A fitted model's guesses for materials that may not exist (not simulated directly)

| formula | symmetry | method | optical dielectric constant ε∞ calculated with HSE06 |
|---|---|---|---|
| CsAlSi3P4 | P1 | ML-HSE06, on the structure from r2SCAN | 6.5 |